Task: estimate the ML-HSE06 result for In2Ge2O7 (space group Fd-3m).
Answer: optical refractive index 2.03

Task: estimate the ML-HSE06 result for CrCs2F8 (space group P-1, No. 2).
Answer: optical refractive index 1.552

Q: What does ML-HSE06 give for In3O12Sc2Ta3 (space group P-62m, No. 189)?
A: The optical refractive index is 2.34.

Task: estimate the ML-r2SCAN result for C5H13N3O3 (space group P-1).
Answer: optical refractive index 1.572

Task: estimate the ML-HSE06 result for AgInOS (space group Aea2, No. 41).
Answer: optical refractive index 2.36

Q: What does ML-r2SCAN+U and HSE06 give for Ba2Co2F15FeK2 (space group P-1, No. 2)?
A: The optical refractive index is 1.538.

Task: estimate the ML-r2SCAN and r2SCAN+rVV10 result for AsS2 (space group P21).
Answer: optical refractive index 2.73

Q: What does ML-HSE06 give for KIrF6 (space group R-3)?
A: The optical refractive index is 1.545.

Task: estimate the ML-HSE06 result for GePbS4Sn2 (space group C2, No. 5).
Answer: optical refractive index 3.27

Task: estimate the ML-HSE06 result for F3FeLi (space group Cmcm, No. 63).
Answer: optical refractive index 1.493

Q: What does ML-HSE06 give for NaCO2As5 (space group P21/c)?
A: The optical refractive index is 2.36.

Task: estimate the ML-HSE06 result for BiKO6Si2 (space group C2/c, No. 15).
Answer: optical refractive index 1.75

Task: estimate the ML-HSE06 result for ClHoLu2O4 (space group P4/mmm, No. 123).
Answer: optical refractive index 1.90

Task: estimate the ML-r2SCAN+U and HSE06 result for Cr8Fe3HgO16 (space group P-4m2, No. 115).
Answer: optical refractive index 2.24

Task: estimate the ML-HSE06 result for LiFe(VO4)(OH) (space group P-1).
Answer: optical refractive index 2.02

Q: What does ML-HSE06 give for NiOSeSr (space group P63mc, No. 186)?
A: The optical refractive index is 2.27.

Q: What does ML-HSE06 give for BaF6Ru (space group P-1, No. 2)?
A: The optical refractive index is 1.618.

Task: estimate the ML-HSE06 result for Ni3Rb2Se4 (space group Fmmm, No. 69).
Answer: optical refractive index 2.45

Task: estimate the ML-HSE06 result for Bi2S2Se (space group R-3m, No. 166).
Answer: optical refractive index 3.52

Task: estimate the ML-HSE06 result for B2CuO6Ra2 (space group C2/m, No. 12).
Answer: optical refractive index 1.79

Task: estimate the ML-r2SCAN, of the electrons alone, at long wavelengths result for O5ScTiTl (space group I213, No. 199).
Answer: optical refractive index 2.30

Task: estimate the ML-HSE06 result for Mo2O9Zn3 (space group Pnma, No. 62).
Answer: optical refractive index 1.81

Task: estimate the ML-HSE06 result for CaK2O16Se4 (space group C2/m, No. 12).
Answer: optical refractive index 1.558

Q: What does ML-HSE06 give for CaO9Si3Sr2 (space group P-1, No. 2)?
A: The optical refractive index is 1.630.